{"compound": "OsO2", "space_group": "No. 87", "system": "(110) facet", "method": "ML-r2SCAN meta-GGA", "surface energy [J/m2]": 1.05}